## triclinic CH8GaN in P1
ML-r²SCAN results
mean electron mass: 1.06 m_e

## CaLa3AlS7 in P63
ML-r²SCAN results
mean electron mass: 1.57 m_e

## orthorhombic LiGeON in Pca2_1, (110) face
ML-r²SCAN results
ionization energy: 5.67 eV

## Fm-3m Cu(100) on P2/c ScTaO4(110)
ML-r2SCAN+rVV10 with HSE06 band edges results
remark: this method failed a lab check
electron barrier: 1.74 eV